Estimates for ideal, clean interfaces

crystal; method; separation work [J/m2]
NdGa2(10-12) [P6/mmm]/NiSb(10-11) [P63/mmc] stack; ML-r2SCAN+rVV10; 2.6